Rough figures, taken from calculations and perturbed at random.

Within approximate DFT-HSE06, the E_bind for (Ca_{Al}-Mg_{Al})^{0} formed from Ca_{Al}^{0} + Mg_{Al}^{0} (energy cost of separating the pair) for a calcium–magnesium defect pair (Ca_{Al}–Mg_{Al}) in α-alumina comes to 0.64 eV.
The approximate DFT-r2SCAN prediction for the E_bind for (H_{i}-O_{i})^{-} formed from H_{i}^{+} + O_{i}^{2-} (energy cost of separating the pair) of a hydrogen–oxygen defect pair (H_{i}–O_{i}) in beta-silicon nitride (remark: the host may rearrange around H_i–O_i(-1); the host may rearrange around O_i(-2)) is about 2.55 eV.
Question: For O on P's site next to S on P's site in zinc-blende GaP (F-43m) (remark: the host may rearrange around O_P–S_P(0)), what is the E_bind for EF at the CBM (energy cost of separating the pair) in approximate DFT-HSE06? Answer: 0.93 eV.
At the approximate PBE0 level, the E_bind for (Y_{La}-Va_{O})^{2-} formed from Y_{La}^{0} + Va_{O}^{2-} (energy cost of separating the pair) for an yttrium–vacancy defect pair (Y_{La}–Va_{O}) in hexagonal lanthanum oxide (No. 164) is -0.70 eV.
For the E_bind for (Ga_{As}-Sn_{Ga})^{0} formed from Ga_{As}^{-} + Sn_{Ga}^{+} (energy cost of separating the pair) for Ga on As's site next to Sn on Ga's site in zinc-blende GaAs (F-43m) (remark: Ga_As–Sn_Ga(0) can rearrange into a lower defect), the approximate DFT-r2SCAN value is about 0.76 eV.
Checked the approximate DFT-HSE06 E_bind for EF at the CBM (energy cost of separating the pair) for a scandium–tantalum defect pair (Sc_{Hf}–Ta_{Hf}) in monoclinic hafnium oxide and got -0.19 eV.
System: Cl on O's site next to a vacancy of O in Cu2O (Pn-3m); functional: approximate DFT-HSE06; E_bind for EF at midgap (energy cost of separating the pair): about 0.40 eV.
For a germanium–oxygen defect pair (Ge_{La}–O_{i}) in hexagonal lanthanum oxide (No. 164) (remark: the host may rearrange around O_i(+2)), the E_bind for (Ge_{La}-O_{i})^{3+} formed from Ge_{La}^{+} + O_{i}^{2+} (energy cost of separating the pair) expected from approximate PBE0 is 0.0 eV.
With exchange and correlation described by approximate DFT-HSE06, the E_bind for (O_{N}-H_{i})^{0} formed from O_{N}^{+} + H_{i}^{-} (energy cost of separating the pair) for O on N's site next to interstitial H in beta-Si3N4 (P63/m) (remark: the host may rearrange around O_N–H_i(0)) is 2.63 eV.
